Q: What does ML-HSE give for CaSnBr4 (C2/m)?
A: The predicted band gap including spin-orbit coupling is 3.12 eV.